Approximate values from a learned model:

formula	space group	case	functional	remark	result
Ce2LaRb3S6	C2/m, monoclinic	-	ML-r2SCAN+rVV10	-	predicted electronic band gap 0.87 eV
(10-14)-oriented Ni3O9PdPt2 surface	P3c1, trigonal	from the bulk band edges	ML-r2SCAN meta-GGA	-	ionization potential (IP) 6.40 eV
Ag (001) on a SiC (11−20) (4H structure) substrate	-	-	ML-r2SCAN+rVV10	this method failed a lab check	work of separation W_sep 1.85 J/m2
P42/mnm ZnSb2O6(100) on F-43m AlP(110), fit 2	-	-	ML-r2SCAN+rVV10 with HSE06 band edges	-	valence band step from AlP to ZnSb2O6 -2.27 eV
Mg2NNa2	R-3m, rhombohedral	-	ML-r2SCAN, quasi-harmonic to first order	-	mean linear thermal expansion coefficient at room temperature from r2SCAN 25.7 ppm/K
KCu3Se2	C2/m	Cu vacancy	ML-r2SCAN with HSE06 band edges	further charges may be stable	ε(-1/0) − Ev 0.02 eV
Tb3PTe3	P21/m	-	ML-r2SCAN+rVV10	-	bulk modulus 48.5 GPa
La9Ho3Ni8	Pmma	(312) surface	ML-r2SCAN meta-GGA	-	vacuum work function 2.75 eV
AlB6GaO18Sr6	R-3, rhombohedral	-	ML-r2SCAN meta-GGA	without LO-TO splitting	maximum zone-center phonon frequency (no LO-TO splitting) 1339 cm-1
I4LiTl	P21/c, monoclinic	-	ML-r2SCAN meta-GGA	-	ion-clamped dielectric constant (r²SCAN) 5.10
CsFe2KO14V4	P1, triclinic	at 300 kelvin	ML-r2SCAN+U	-	monoisotopic lattice thermal conductivity 1.19 W/m-K
AuCa3	Pm-3m	(100) surface	ML-r2SCAN meta-GGA	-	H adsorption energy (r2SCAN) -0.74 eV
(011)-oriented C7H12NO5P surface	P-1, triclinic	-	ML-r2SCAN meta-GGA	-	S adsorption energy (r2SCAN) 0.62 eV
C16H32N4O8S2	P-1, triclinic	-	ML-r2SCAN+rVV10	-	electron band mass 7.2 m_e
Cl5InMnPb	C2/c, monoclinic	-	ML-r2SCAN+U+rVV10	-	mh 2.67 m_e
(130)-oriented NbSbV2 surface	Cmcm, orthorhombic	-	ML-RPBE	-	CO adsorption energy (RPBE) -2.29 eV
amorphous Si–C–N (89 at.% Si, 7 at.% C and 4 at.% N, 2.417 g/cm3)	-	-	ML-r2SCAN meta-GGA	a learned potential made the glass	static dielectric constant 17.8
C20H20N4O18Y2	P-1, triclinic	-	ML-r2SCAN+rVV10	-	predicted electronic band gap 3.41 eV
(021)-oriented GaNbZr2 surface	Cmcm, orthorhombic	-	ML-r2SCAN meta-GGA	-	vacuum work function 3.69 eV
tetragonal GeO2 (100)/MgCN2 (11-20) heterostructure	-	-	ML-r2SCAN+rVV10 with HSE06 band edges	-	valence band step from MgCN2 to GeO2 -1.84 eV
AgInMg2	P4/mmm, tetragonal	neutral Mg-site vacancy, Mg-rich chemical potentials	ML-r2SCAN meta-GGA	-	defect formation energy 0.55 eV
Nb3O9Sc	C2/c, monoclinic	O-site vacancy	ML-HSE06 hybrid DFT	further charges may be stable	ε(-1/0) − Ev 4.73 eV
HfSe2S	P21/m	-	ML-r2SCAN+rVV10	-	E_f -1.25 eV/atom
amorphous Mo0.55Co0.31Si0.14	-	-	ML-r2SCAN meta-GGA	a learned potential made the glass	formation energy relative to the pure elements 0.09 eV/atom